ML-DFT (r2SCAN) predicts that a hexagonal Zn₆Zr₂Y(101̄1) slab (space group P6/mmm, no. 191) has a surface energy γ of 1.56 J/m².

ML-DFT (r2SCAN) gives the (20-3) surface of In8Ga3Bi2 (space group C2/m) a surface energy γ of 0.36 J/m².

ML-DFT (r2SCAN) gives a monoclinic InZn₂LiTe₄(010) slab (space group Cm, no. 8) a surface energy γ of 0.31 J/m².

ML-r²SCAN+rVV10 predicts that an orthorhombic Co₂CsSe₃(010) slab (space group Cmcm, no. 63) has a surface energy γ of 0.21 J/m².

ML-DFT (r2SCAN) predicts that an orthorhombic PtSr₂O₄(100) slab (space group Pbca, no. 61) has a surface energy γ of 0.94 J/m².

ML-r²SCAN+rVV10 gives an orthorhombic YRaLiS₃(011) slab (space group Cmcm, no. 63) a surface energy γ of 0.71 J/m².

ML-DFT (r2SCAN) gives a monoclinic UCu₂BRh₄(102̄) slab (space group Pm, no. 6) a surface energy γ of 1.94 J/m².

ML-DFT (r2SCAN) gives a hexagonal RuB₃(202̄1) slab (space group P6/mmm, no. 191) a surface energy γ of 1.92 J/m².

ML-DFT (r2SCAN) gives a tetragonal Cu₆SrTe₄(107) slab (space group I4/mmm, no. 139) a surface energy γ of 0.26 J/m².

ML-DFT (r2SCAN) predicts that the (11-22) surface of Cs6OSe2 (space group P63/m) has a surface energy γ of 0.18 J/m².

ML-DFT (r2SCAN) predicts that an orthorhombic Zr₃ScN₂(013) slab (space group Amm2, no. 38) has a surface energy γ of 1.92 J/m².

ML-DFT (r2SCAN) predicts that a trigonal RuZr₅Ra₂₄O₃₆(101̄1) slab (space group P3̄, no. 147) has a surface energy γ of 0.64 J/m².

ML-DFT (r2SCAN) gives a rhombohedral Nb₃P₅O₂₀(213̄1) slab (space group R3̄, no. 148) a surface energy γ of 1.02 J/m².

ML-DFT (r2SCAN) predicts that a monoclinic IrTi(001) slab (space group C2/m, no. 12) has a surface energy γ of 2.14 J/m².

ML-DFT (r2SCAN) gives the (10-10) surface of Zr6Al2P (space group P-62m) a surface energy γ of 1.89 J/m².

ML-DFT (r2SCAN) predicts that a tetragonal In₈PdYb₂(001) slab (space group P4/mmm, no. 123) has a surface energy γ of 0.82 J/m².